Estimates for ideal, clean interfaces

{"compound": "hcp Os (0001) on hexagonal TaS₂ (0001)", "method": "ML-r2SCAN+rVV10", "ideal work of separation (W_sep) [J/m^2]": 2}
{"compound": "AlB2-type ThNi₂ (0001) on orthorhombic Cu₂GeTe₃ (121)", "method": "ML-r2SCAN+rVV10", "ideal work of separation (W_sep) [J/m^2]": 2.8}
{"compound": "fcc Cu (100) on tetragonal Pd₄S (100)", "method": "ML-r2SCAN+rVV10", "ideal work of separation (W_sep) [J/m^2]": 3.4}
{"compound": "α2-Ti₃Al (0001) on α-AlAsO₄ (0001)", "method": "ML-r2SCAN+rVV10", "remark": "this method failed a lab check: work of separation", "ideal work of separation (W_sep) [J/m^2]": 3.7}
{"compound": "fcc Pt (110) on orthorhombic Au₂O₃ (110)", "method": "ML-r2SCAN+rVV10", "remark": "this method failed a lab check: work of separation", "ideal work of separation (W_sep) [J/m^2]": 3.3}
{"compound": "P-43m Cu3VSe4(100) on I-4 Cu2ZnSnS4(001)", "method": "ML-r2SCAN+rVV10", "ideal work of separation (W_sep) [J/m^2]": 1.3}
{"compound": "fcc Pt (100) on tetragonal Sm₂O₂Te (101)", "method": "ML-r2SCAN+rVV10", "remark": "this method failed a lab check: work of separation", "ideal work of separation (W_sep) [J/m^2]": 1.8}
{"compound": "R-3m RbHoS2(0001) on I41/amd LuVO4(100)", "method": "ML-r2SCAN+rVV10", "ideal work of separation (W_sep) [J/m^2]": 0.3}